Surrogate-model predictions

formula  functional  remark  work of separation [J/m²]
CrSb(0001) (P6<sub>3</sub>/mmc)/SrF<sub>2</sub>(111) (Fm-3m) interface  ML-r2SCAN+rVV10  this method failed a lab check: work of separation  1.14
V(100) (Im-3m)/InGaSb<sub>2</sub>(001) (P-4m2) [zincblende (100)] interface  ML-r2SCAN+rVV10  this method failed a lab check: work of separation  2.84
P-421c Pd4S(100) on P42/mnm CrO2(100)  ML-r2SCAN+rVV10  -  1.55
P42/nmc HfO2(100) on R-3 ZnTiO3(10-14)  ML-r2SCAN+rVV10  -  2.06
CuAu(101) coating on BN(110) (zinc blende structure)  ML-r2SCAN+rVV10  this method failed its lab check  1.01
NbC(100) (Fm-3m)/CdSe(110) (F-43m) interface  ML-r2SCAN+rVV10  this method failed a lab check: work of separation  0.7
AlTi<sub>4</sub>N<sub>3</sub>(0001) (P6<sub>3</sub>/mmc)/TiGe<sub>2</sub>(010) (Fddd) interface  ML-r2SCAN+rVV10  -  4.26
LaMg(100) (Pm-3m)/CdTe(110) (F-43m) interface  ML-r2SCAN+rVV10  this method failed a lab check: work of separation  1.7
P6/mmm TaB2(10-12) on I-4 Ni3P(100)  ML-r2SCAN+rVV10  -  4.26
P-4m2 AlInP2(001) [zincblende (100)] on P4/nmm PrOBr(001)  ML-r2SCAN+rVV10  -  0.44
TiAl(101) coating on PdCoO<sub>2</sub>(01−12) (delafossite structure)  ML-r2SCAN+rVV10  this method has passed no lab check, and failed one on pairs that react  3.55
P4/mmm TiAl(101) on P-3m1 HfS2(0001)  ML-r2SCAN+rVV10  this method failed a lab check: work of separation  1.15